These notes report only estimates from a machine-learned model of what the named methods would give, not calculations or measurements. Some random noise has been added.

For a system consisting of the TiN(001)/PtSi(111) (MnP type) junction incorporating 3.8e14 atoms/cm² of sulfur (remark: this method has passed no lab check, and failed one on pairs that react), the estimated r²SCAN+rVV10 work of separation (relaxed, with the impurity staying on whichever surface gives the lower energy) is 0.8 J/m².
Within the estimated DFT-HSE06 approximation, the binding energy (positive if they attract) (between neutral defects) for B on Ge's site next to Re on Ge's site in zinc-blende SiGe (F-43m, an ordered alloy) takes the value about -0.1 eV.
Within estimated DFT-HSE06, the incremental interstitial binding energy for the defect in diamond-cubic Ge (Fd$\bar{3}$m) made by adding one nitrogen atom in an interstitial position to a vacant site bordered by four Sn in substitutional positions (remark: all defects neutral) comes to about 3.10 eV.
In estimated r²SCAN+rVV10, the relaxed adhesion energy (work per area to split the interface, minimized over which surface keeps the impurity) associated with an overlayer of W(110) on N-terminated TaN(11-21) (ε-TaN structure) with an amount of chromium equivalent to 2/3 ML at the buried interface (remark: this method has passed no lab check, and failed one on pairs that react) is 4.9 J/m².
The estimated DFT-r2SCAN number for the relaxed separation work (lower of the values for leaving the impurity on the film or on the substrate) of TiN(001) in contact with PtSi(111) (MnP type) across an interface containing chromium at 4.5 atoms per nm² (remark: not checked against measurements) is 1.82 J/m².
For the tungsten–oxygen complex (W<sub>i</sub>–O<sub>Te</sub>) in cadmium(II) telluride, we find the estimated DFT-HSE06 E<sub>bind</sub> (neutral defects, > 0 is attractive) to be 2.6 eV.
The estimated DFT-r2SCAN value of the bulk-to-interface segregation energy for Ta3Sn (relaxed from COD 4123983) on Si(110) with a single fluorine interstitial at the interface (remark: an idealized interface) is about -1.1 eV.
Q: What is the estimated DFT-HSE06 complex binding energy (positive if bound) for neutral defects for H_i-Ni_i in SeZn? A: 2.1 eV.
In this work, the film-substrate work of separation (including relaxation, with the impurity remaining on the surface where it is more stable) for the Sn(100)-on-C-terminated WC(0001) (tungsten carbide type) interface carrying 8.5 atoms of nitrogen per square nanometre (remark: not checked against measurements) at the estimated DFT-r2SCAN level is 1.9 J/m².
The estimated DFT-r2SCAN prediction for the segregation energy (final minus initial energy as the dopant leaves the semiconductor interior for the best interface site) of interstitial lithium at the interface that Si(110) forms with GdSi2 (remark: an idealized interface) is -1.0 eV.
With estimated DFT-r2SCAN, the work of adhesion (energy per area to part the interface into relaxed surfaces, leaving the impurity where the energy is lower) for the Pd(001)/C-terminated WC(0001) (tungsten carbide type) stack with fluorine at 5.7 atoms per nm² between the layers (remark: not checked against measurements) is 2.06 J/m².
Method: estimated DFT-r2SCAN; property: interface segregation energy (lowest-energy interface site minus semiconductor bulk site); structure: a substitutional arsenic atom where W (bcc) meets Si(001) (remark: an idealized interface); value: -0.6 eV.
The incremental binding energy (separate cluster and interstitial minus the combined complex, all neutral) obtained with estimated DFT-HSE06 for a dopant-vacancy complex of composition N4V in diamond-cubic germanium (#227) with an extra hafnium atom between lattice sites attached is about 3.5 eV.
The separation energy per unit area (after relaxation, impurity kept on the side that minimizes the energy) for Cd(0001) on CoSi(110) (FeSi type) with 8.6 atoms/nm² of fluorine trapped beneath the film (remark: not checked against measurements), according to estimated DFT-r2SCAN, is 0.1 J/m².
